Machine-learning estimates, not calculations

Calculations on P on O's site next to Ti on Hf's site in monoclinic HfO2 [P21/c] with ML-predicted HSE06 hybrid DFT yield an association energy for ($\mathrm{P_{O}}$-$\mathrm{Ti_{Hf}}$) (q = -1) from $\mathrm{P_{O}}$ (q = -1) + $\mathrm{Ti_{Hf}}$ (q = 0) (positive if bound) of 0.74 eV.

With estimated HSE06 hybrid DFT, we obtain for interstitial Cu next to interstitial Na in diamond cubic Si [Fd-3m] an association energy for neutral pair from neutral constituents (positive if bound) of 0.37 eV.

With ML-estimated HSE06 hybrid DFT, we obtain for the $\mathrm{O_{i}}$–$\mathrm{Nb_{C}}$ complex in 4H-SiC [P6$_{3}$mc] an association energy for neutral pair from neutral constituents (positive if bound) of 1.45 eV.